Estimated by a model fitted to DFT

Within ML-r2SCAN+rVV10, a Cr5B3(101)/strontium stannate (001) stack (remark: this method failed a lab check: work of separation) is found to have a work of separation (WoS) of 2.98 J/m^2.
Cmcm CaTi2O4(021) on Im-3m Nb(100) was studied in ML-r2SCAN+rVV10, where its work of separation (WoS) equals 3.28 J/m^2.
Within ML-r2SCAN+rVV10, a Ni3Sn4(100)/magnesium germanium phosphide (110) stack (remark: this method failed a lab check: work of separation) is found to have a work of separation (WoS) of 2.04 J/m^2.
Within ML-r2SCAN+rVV10, P63/mmc V2AlC(0001) on R-3m BaTiF6(01-12) (remark: this method failed a lab check: work of separation) is found to have a work of separation (WoS) of 1.18 J/m^2.